Surrogate-model predictions

- alpha-Al2O3, Nb substituting for Al and the Cl-on-O substitution side by side: ML-predicted HSE06 binding energy (positive if they attract) (Cl_O(+1) + Nb_Al(+1) → Cl_O–Nb_Al(+2)) -0.24 eV
- monoclinic ZrO2, Ga_Zr-Mn_i pair: ML-HSE06 binding energy for Ga_Zr(-1) + Mn_i(+4) → Ga_Zr–Mn_i(+3) 1.82 eV
- monoclinic HfO2, As_Hf-La_Hf complex: estimated HSE06 energy lowering upon pairing, As_Hf(+1) + La_Hf(+1) → As_Hf–La_Hf(+2) 0.68 eV